Values estimated by a neural network for real and hypothetical materials (not simulated directly).

[ML-r²SCAN with HSE06 band edges] SrSi7P10 [P1], As on Si's site (remark: further charges may be stable): charge-state transition level (0/+) referenced to the VBM = 1.14 eV
[ML-r²SCAN+rVV10 with HSE06 band edges] Sr2GaAlSe5 [Cmc21], Ge on Al's site (remark: further charges may be stable): charge-state transition level (0/+) referenced to the VBM = 0.97 eV
[ML-HSE06] Na8GeO3N2 [P1], O vacancy (remark: further charges may be stable): charge-state transition level (0/+) referenced to the VBM = 1.57 eV
[ML-r²SCAN with HSE06 band edges] Rh2CdSe4 [Fd-3m], substitutional Br impurity at the Se site (remark: further charges may be stable): charge-state transition level (0/+) referenced to the VBM = 1.21 eV
[ML-HSE06] GaFeO3 [R32], Mg on Ga's site (remark: further charges may be stable): charge-state transition level (0/+) referenced to the VBM = 0.40 eV
[ML-DD-RSH-CAM] VTaO5 [P2_1/c], substitutional Si impurity at the vanadium site (remark: further charges may be stable): charge-state transition level (0/+) referenced to the VBM = 1.06 eV
[ML-HSE06] PuCe2Li3S6 [C2/m], Ce antisite on the Pu site (remark: further charges may be stable): charge-state transition level (0/+) referenced to the VBM = 1.07 eV
[ML-r²SCAN+rVV10 with HSE06 band edges] MgLi2Cs3PSeS [P2_1/m], substitutional Au impurity at the S site (remark: further charges may be stable): charge-state transition level (0/+) referenced to the VBM = 0.53 eV